Surrogate-model predictions

Q: What does surrogate HSE06 give for Zr on Hf's site next to interstitial Co in monoclinic HfO2 (space group P21/c) (remark: shallow levels aren't counted)?
A: The (+/0) donor level above the valence band is 4.05 eV.

Q: What does ML-predicted r2SCAN give for the indium–vacancy pair moving on the silicon sublattice in carborundum (SiC) (space group #186) (4H, charge state -2)?
A: The migration barrier is 3.72 eV.

Task: estimate the estimated HSE06 result for a pair made of lithium substituting for aluminum and silicon substituting for oxygen (Li(Al)–Si(O)) in theta-aluminium oxide.
Answer: complex binding energy (Li(Al)²⁻ + Si(O)²⁻ ⇌ (Li(Al)–Si(O))⁴⁻, energy cost of separating the pair) -1.52 eV

Task: estimate the ML-HSE06 result for a pair made of fluorine substituting for oxygen and tin substituting for zirconium (F(O)–Sn(Zr)) in monoclinic zirconium oxide (space group #14).
Answer: complex binding energy (Fermi energy at the conduction band edge, energy cost of separating the pair) 0.58 eV